Neural-network predictions for known or invented materials (not simulated directly)

ML-DFT (PBEsol) run on Ta₂MoCN₂(0001) slab in P3m1, trigonal finished: work function Φ = 6.06 eV
ML-HSE06 + SOC run on Si₀.₂₁₈₇₅Ge₀.₇₈₁₂₅/ZnSe heterojunction (substrate: Ge(001)) (remark: this method failed a lab check) finished: conduction-band edge of the second layer above that of the first layer = 0.02 eV
ML-r2SCAN meta-GGA run on Bi₂HgTe₄ in R3̄m, rhombohedral finished: clamped-ion permittivity ε∞ computed with the r2SCAN functional = 21.5
ML-r2SCAN+rVV10 run on HfS₂(0001) [P3̄m1] with a Ti₂AlC(0001) [P6₃/mmc] overlayer (remark: this method failed a lab check) finished: ideal work of separation = 2.58 J/m2
ML-r2SCAN+rVV10 run on InAs(110) [F4̄3m] with a SrHfO₃(010) [Pnma] overlayer (remark: this method failed a lab check) finished: ideal work of separation = 0.70 J/m2
ML-HSE06 hybrid DFT run on ScAuSn in F4̄3m, cubic, native Au interstitial (remark: further charges may be stable) finished: trap level Et − Ev (0/−1) = 0.07 eV
ML-r2SCAN meta-GGA run on Ti₄Rh₂Pd₃(201̄) slab in C2/m, monoclinic finished: work function Φ = 4.16 eV
ML-r2SCAN meta-GGA run on Nb₃Ga₂Re₂O₁₄ in Cmcm, orthorhombic finished: rigidity modulus = 109 GPa
ML-r2SCAN meta-GGA run on YRu₄Sb₁₂ in Im3̄, cubic finished: Drude plasma frequency = 1.77 eV
ML-r2SCAN meta-GGA run on Zr₅Ir₃Ge(112̄0) slab in P6₃/mcm, hexagonal finished: surface energy γ = 1.78 J/m2
ML-r2SCAN+rVV10 with HSE06 band edges run on Fm-3m BaS(100) on P63/mmc LiO(10-12) finished: valence-band edge of the film above that of the substrate = 1.13 eV
ML-r2SCAN meta-GGA run on NiThO(104) slab in P4/mmm, tetragonal finished: work function Φ = 2.76 eV
ML-r2SCAN+rVV10 with HSE06 band edges run on Cu₃TaSe₄(110) [P4̄3m] on top of OsAs₂(001) [Pnnm], lattice match 2 finished: valence-band edge of the film above that of the substrate = -0.55 eV
ML-r2SCAN meta-GGA run on AgMnFeO₄ in P2/m, monoclinic, neutral O monovacancy, O-rich regime finished: formation energy = 3.03 eV
ML-r2SCAN meta-GGA run on HfN on CdSe(0001) finished: interfacial energy = 0.49 J/m2
ML-DFT (PBEsol) run on Y₂CrC₂ in C2/m, monoclinic finished: electrical resistivity at 300 K = 75 μΩ cm